Estimates, from a fitted model

For each compound: ML-estimated energy gap [eV]; ML-estimated coefficient of thermal conductivity [W/(m K)]; ML-estimated bulk modulus B [gigapascals]; ML-estimated Debye temperature [K]; ML-estimated volume per atom V₀ [Å³]
Hg3PSe4I (P63mc, #186) 2.21 0.368 26.7 130 28.5
Ni0.3Mg0.7O 4.38 16.3 165 800 9.26
Ga1.7Cu0.2S2.8 2.59 3.04 53 310 21.1
Si0.9Ge0.1S2 3.59 3.93 21.6 290 24.0
Cs0.95Rb0.05Pb2Cl5 4.44 0.390 16.0 140 30.2
BaIn2Si0.8Ge0.2S6 3.07 0.72 38.9 240 24.4
AsBi(SO4)2 (P21/c) 3.91 1.41 36.7 290 13.92
PbI1.8Br0.2 2.51 0.422 15.9 100 39.9
PGa0.05In0.95 1.43 22.6 69 310 25.1
V2SO5 1.32 3.12 50.1 420 12.39
TaAgGeO5 3.62 1.62 102 320 13.00
Ba2MnSbP 0.65 1.20 36.8 200 32.2
Cu1.99Zn1.03Zr0.198Sn0.792Se4 1.14 2.27 59 240 23.0
Ba2Rh0.02Sc0.98SbO6 3.61 5.9 162 530 13.75
Ba1.724H2.447Cl0.95F0.05 3.22 1.85 30.9 250 21.0
Na2.8Y0.81Nb0.19Cl6 3.12 0.96 19.0 240 25.2
Ba9Sr3Sn4Se6S14 2.46 0.69 37.4 220 28.8
ZnAgP 0.81 1.75 83 280 17.21
InHg4P0.79Br5.21 2.36 0.317 20.4 110 30.3
Rb0.1Cs0.9PbI3 1.85 0.245 11.9 100 45.8
CaAsO3 4.42 2.47 67 400 14.22
AgClH2N2Pb2S2 2.14 0.80 32.3 170 18.16
RbTbO2 5.03 3.23 86 350 17.32
KNa2GaP2 1.64 1.76 30.5 300 24.0
Cs3CdCu3Br11 1.67 0.489 15.2 130 32.0
Rb2CdSe1.96S0.04O6 (R-3m) 4.79 1.06 40.3 260 17.11
Na2SnGe2Se9 1.92 0.80 19.9 170 27.6
Zn0.98Cu1.58Si1.03Ag0.35O4 2.59 1.49 117 370 11.78
Zn0.2Ga0.8Sb0.95Te0.05 0.73 9.1 56 260 28.4
MoSe1.7S0.3 1.61 21.5 48.2 260 19.81
Ba2La0.3Y0.7SbSe5 1.75 0.497 42.7 200 30.1
BaSr2Fe0.06Te2.94 3.04 2.26 35.1 190 38.3